# Properties predicted by machine learning for materials that may not exist (not simulated directly)

With ML-r2SCAN+rVV10, we obtain for Ta2B(001) on top of Sr3V2O8(0001) (remark: this method failed a lab check) a work of separation of 1.30 J/m².
Calculations on CuBr(110) on top of PaAs(100) with ML-r2SCAN+rVV10 (remark: this method failed a lab check) yield a work of separation of 1.14 J/m².
Calculations on Ta2Si(101) on top of Zn2SnO4(101) [spinel (111)] with ML-r2SCAN+rVV10 (remark: this method failed a lab check) yield a work of separation of 2.86 J/m².
With ML-r2SCAN+rVV10, we obtain for Pm-3m TmIn3(111) on I-42m Cu2ZnSiTe4(103) (remark: this method failed a lab check) a work of separation of 1.02 J/m².